Fm-3m RbCl(100) on P-4m2 CdZnTe2(100) [zincblende (110)], fit 2 by ML-r²SCAN+rVV10 with HSE06 band edges -> conduction offset (film less substrate) 2.18 eV
CdO$_{6}$Sr$_{2}$V [Fm$\bar{3}$m, No. 225] by ML-r2SCAN -> Curie Weiss temperature 192 K
AcHPo [P$\bar{6}$m2, No. 187] by ML-r²SCAN+rVV10 -> electron mass (along c) 0.50 m_e
InLiO$_{4}$Si [Pnma, No. 62] by ML-r2SCAN -> electron mass (along c) 0.44 m_e
CaS$_{2}$ [I4/mcm, No. 140] by ML-r²SCAN+rVV10 and r²SCAN -> electron polaron binding 48 meV
BOSc$_{2}$ [Cmcm, No. 63] by ML-r2SCAN -> cohesive energy 6.22 eV/atom
O$_{3}$Ra$_{10}$S$_{9}$Sr$_{2}$ [C2/m, No. 12] by ML-r2SCAN -> mean sound speed 2.19 km/s
Fr2Cs2Mg3F10 [R-3m] by ML-r2SCAN -> electron mass (along c) 0.45 m_e
MoO$_{2}$Rb$_{2}$SSe [C2/c, No. 15] by ML-r2SCAN -> predicted gap slope with log volume 1.10 eV
Y6Co2Al [Immm] by ML-r2SCAN -> longitudinal sound speed 4.39 km/s
O$_{4}$OsV [I4$_{1}$/a, No. 88] by ML-r2SCAN -> lead of parallel spins over the best other order -43 meV per magnetic atom
CsCuS$_{3}$U [Cmcm, No. 63] by ML-r²SCAN+rVV10 and HSE06 -> strongest infrared line 215 cm-1
AsPt$_{8}$ [I4/mmm, No. 139] by ML-r2SCAN -> transverse sound speed 1.51 km/s
Cd$_{3}$Mg$_{21}$MoO$_{48}$Te$_{7}$ [Pa$\bar{3}$, No. 205] by ML-PBEsol -> volume 10.8 Å³/atom
LiPt2Ge [Cmcm] by ML-r2SCAN -> Debye temperature 262 K
Hg$_{9}$S$_{6}$Se$_{7}$Te [C2/c, No. 15] by ML-r²SCAN+rVV10 -> hydrostatic bulk modulus 29 GPa